Compound  Space group  Theory  Refractive index at 589 nm (along c)
KZn2AsH2  No. 145  ML-r2SCAN shifted to the HSE06 gap  2.37
SrPb3S4  Cmmm  ML-r2SCAN+rVV10 shifted to the HSE06 gap  3.69